ScSn2VF8 in P-1
functional: ML-hybrid DFT (HSE06)
estimated band gap with spin-orbit coupling: 2.9 eV

Ir<sub>3</sub>TiFe<sub>8</sub> in R3m
functional: ML-DFT (r2SCAN)
estimated band gap with spin-orbit coupling: 0.0 eV

Y<sub>4</sub>VAsRh<sub>2</sub> in C2/c
functional: ML-DFT (r2SCAN)
estimated band gap with spin-orbit coupling: 0.0 eV

Ti<sub>4</sub>V<sub>3</sub>O in Cmmm
functional: ML-DFT (r2SCAN)
estimated band gap with spin-orbit coupling: 0.0 eV